Learned estimates of DFT results for real and hypothetical materials (not calculations)

We ran ML-r²SCAN+U on Mn3 N6 Ni1 Np2 O24 (P1, triclinic) and found that its θD is 281 K.
We ran ML-r²SCAN on Ga3 Ir1 Mg3 Pd2 (P-62m, hexagonal) and found that its θD is 296 K.
We ran ML-r²SCAN on Cu1 O4 Zr1 (P-1, triclinic) and found that its θD is 484 K.
When Ag3 Lu2 Si2 (C2/m, monoclinic) is calculated with ML-r²SCAN, the θD is 298 K.
When Al1 As3 La8 Se4 (R-3m, rhombohedral) is calculated with ML-r²SCAN+rVV10, the θD is 271 K.
When Cu1 Hf1 In1 Mg1 (P4mm, tetragonal) is calculated with ML-r²SCAN, the θD is 275 K.
When Cu2 O5 Pb1 Y1 (P4/mmm, tetragonal) is calculated with ML-r²SCAN, the θD is 370 K.
We ran ML-r²SCAN on CaGeP (P-6m2) and found that its θD is 286 K.
We ran ML-r²SCAN on Ca2Al2Cd4C (P2) and found that its θD is 271 K.
When Mn2 S3 Sr1 (Pm, monoclinic) is calculated with ML-r²SCAN, the θD is 281 K.
When CaSc2F12 (Cmce) is calculated with ML-r²SCAN+rVV10, the θD is 347 K.
We ran ML-r²SCAN on Rh1 Se6 Ti3 (R-3, rhombohedral) and found that its θD is 345 K.
When Au1 Sb1 Sn1 (C2, monoclinic) is calculated with ML-r²SCAN+rVV10, the θD is 187 K.
We ran ML-r²SCAN+rVV10 on Mo1 S1 Te5 V2 (Cm, monoclinic) and found that its θD is 204 K.
When Al2 Br4 Cr14 H18 N2 (P-1, triclinic) is calculated with ML-r²SCAN+rVV10, the θD is 323 K.
We ran ML-r²SCAN on ordered SrZn0.5Mg0.5 (Fm-3m, cubic) and found that its θD is 219 K.